A fitted model's guesses (not first-principles results):

We ran ML-r2SCAN meta-GGA on cubic Mg$_4$VCr$_3$Si$_3$SeO$_{24}$ (No. 198) and found that its estimated energy band gap is 0.54 eV. We ran ML-r2SCAN meta-GGA on CuMg2Te2 (C2) and found that its estimated energy band gap is 0.81 eV. We ran ML-r²SCAN+D4 on AgAsO3 (R-3m) and found that its estimated energy band gap is 0.83 eV. We ran ML-r2SCAN meta-GGA on Al5Zn8In12Pt15 (C2) and found that its estimated energy band gap is 0.00 eV. We ran ML-r2SCAN meta-GGA on rhombohedral B$_3$NbCo$_8$ (No. 160) and found that its estimated energy band gap is 0.00 eV. We ran ML-r²SCAN+rVV10 on orthorhombic NdMoO$_4$Cl (No. 21) (remark: 4f levels left out) and found that its estimated energy band gap is 3.22 eV. We ran ML-r2SCAN meta-GGA on rhombohedral W$_2$NiC$_3$ (No. 160) and found that its estimated energy band gap is 0.00 eV. When orthorhombic Zr$_{35}$Ti$_{36}$Fe$_5$N (No. 38) is calculated with ML-r2SCAN meta-GGA, the estimated energy band gap is 0.00 eV.